compound	functional	remark	electron barrier height [eV]
Ti2In5 in contact with Si(001), with Ca segregation	ML-r²SCAN with HSE06 band edges	this method failed a lab check	0.26
ScIn3 in contact with GaN(10-10)	ML-r²SCAN with HSE06 band edges	this method failed a lab check	0.58
ScAs in contact with Si(110), with Te segregation	ML-r²SCAN with HSE06 band edges	this method failed a lab check	0.35
ScB2 on GaSb(001)	ML-r²SCAN with HSE06 band edges	this method failed a lab check	0.34
TiSi in contact with diamond(110)	ML-r²SCAN with HSE06 band edges	this method failed a lab check	4.28
WB2 in contact with AlGaAs2(001)	ML-r²SCAN with HSE06 band edges	this method failed a lab check	0.79
Ti2In5 in contact with 4H-SiC(000-1)	ML-r²SCAN with HSE06 band edges	this method failed a lab check	1.68
Hf3Rh5 on 4H-SiC(0001)	ML-r²SCAN with HSE06 band edges	this method failed a lab check	1.40
YRh in contact with AlGaAs2(110)	ML-r²SCAN with HSE06 band edges	this method failed a lab check	0.73
Pd2Ge in contact with Ga2AsP(001)	ML-r²SCAN with HSE06 band edges	this method failed a lab check	1.21
Pd3P on Ge(110)	ML-r²SCAN with HSE06 band edges	this method failed a lab check	0.60
TiOs in contact with AlN(10-10)	ML-r²SCAN with HSE06 band edges	this method failed a lab check	2.47